Surrogate-model predictions (not first-principles results):

According to ML-r2SCAN+U, rhombohedral SmMgO3 (samarium magnesium oxide) (R-3) (remark: 4f levels left out) has an estimated minimum vertical gap between the valence and conduction bands of 2.40 eV.
According to ML-HSE06+D3, triclinic SrAs2Se4 (P1) has an estimated minimum vertical gap between the valence and conduction bands of 1.67 eV.
According to ML-r2SCANh, Cs3KMg4H12 (Pnma) has an estimated minimum vertical gap between the valence and conduction bands of 4.29 eV.
According to ML-HSE, cubic K3AsO3 (P213) has an estimated minimum vertical gap between the valence and conduction bands of 5.05 eV.